| Compound | Functional | Remark | Φ<sub>m</sub>,eff [eV] |
|---|---|---|---|
| crystalline HfRu on amorphous ZrO2 with 2 O/nm² between them | ML-r²SCAN | a learned potential made the glass; this method failed a lab check | 3.71 |
| PbPt/a-Al<sub>2</sub>O<sub>3</sub> stack | ML-r²SCAN | a learned potential made the glass; this method failed a lab check | 4.16 |
| HfSc/a-SiO<sub>2</sub> stack | ML-r²SCAN | a learned potential made the glass; this method failed a lab check | 3.39 |
| Rh<sub>3</sub>Pd/a-Al<sub>2</sub>O<sub>3</sub> stack, interfacial oxygen 7 nm⁻² | ML-r²SCAN | a learned potential made the glass; this method failed a lab check | 6.32 |